Sr2Bi2Te5 in Pnma, (2 1 1) face by ML-r2SCAN+rVV10 => γ_surf 0.5 J/m^2
rubidium tin iodide in P2_1/c, (0 0 1) face by ML-r2SCAN+rVV10 => γ_surf 0.2 J/m^2
GaIn3As4 in P-43m, (2 1 0) face by ML-r2SCAN => γ_surf 0.8 J/m^2
CaPdGeAs2 in I-4m2, (101) surface by ML-r2SCAN => γ_surf 0.5 J/m^2
InGe2As in Pmn2_1, (2 3 0) face by ML-r2SCAN+rVV10 => γ_surf 0.8 J/m^2
Pb6La2HfSb2Te13 in P-1, (3 0 -1) face by ML-r2SCAN+rVV10 => γ_surf 0.4 J/m^2
Sm2Zn2W3O12(SO4) in P1, (011) surface by ML-r2SCAN+rVV10 => γ_surf 0.7 J/m^2
Ti3As in Cmcm, (112) surface by ML-r2SCAN => γ_surf 1.9 J/m^2
Zr3NbRh2 in P4/mmm, (1 0 1) face by ML-r2SCAN => γ_surf 2.0 J/m^2
Zr3Sc2PtC2 in R3m, (10-14) face by ML-r2SCAN => γ_surf 1.7 J/m^2
IrLaTe in P2_13, (2 1 0) face by ML-r2SCAN => γ_surf 0.7 J/m^2
Pt4AlGe3 in Pm, (0 0 1) face by ML-r2SCAN => γ_surf 1.3 J/m^2
Y2PtZn in Amm2, (100) surface by ML-r2SCAN+rVV10 => γ_surf 1.3 J/m^2
scandium oxyfluoride in F-43m, (2 1 1) face by ML-r2SCAN => γ_surf 1.1 J/m^2
Ca2NiSeO6 in C2/c, (1 1 0) face by ML-r2SCAN+U => γ_surf 1.1 J/m^2
YLuAs2Se2 in P2_1, (1 0 -1) face by ML-r2SCAN+rVV10 => γ_surf 0.8 J/m^2
Mn3ZnTe4 in Cm, (0 1 0) face by ML-r2SCAN+rVV10 => γ_surf 0.5 J/m^2
YO in Fm-3m, (211) surface by ML-r2SCAN => γ_surf 1.1 J/m^2
SrTc7O9 in P4/mmm, (001) surface by ML-r2SCAN => γ_surf 1.1 J/m^2
Cu2InF6 in C2/m, (1 1 1) face by ML-r2SCAN => γ_surf 0.3 J/m^2
Ba2Ir3CuSb4 in P-4m2, (1 0 0) face by ML-r2SCAN => γ_surf 0.7 J/m^2
Ba3Al(CO3)F7 in Cmcm, (010) surface by ML-r2SCAN+rVV10 => γ_surf 0.6 J/m^2
Bi6SbBr8 in R-3, (0001) surface by ML-r2SCAN+rVV10 => γ_surf 0.1 J/m^2
Ca8InO5 in Cm, (1 3 -1) face by ML-PBEsol => γ_surf 0.7 J/m^2